Estimates for ideal, clean interfaces

Formula  Theory  Work per unit area to separate the interface into two free surfaces [J/m²]
TiO2(110) (P42/mnm)/rock-salt NaI(110) interface  estimated r2SCAN+rVV10  0.62